Estimates, from a fitted model

For each compound: ML-estimated linear thermal expansion coefficient [10⁻⁶ K⁻¹]; ML-estimated Debye temperature [K]
Cr5SiB2 9 697
Fe1.7Ca0.3N0.636C0.204 13 447
CeBr2 22 155
Mn2Te 27 213
Sr2CoH6 16 407
Sm2NiO4 12 389
NdNb3Si2 9 396
Ir3GeO8 5.4 458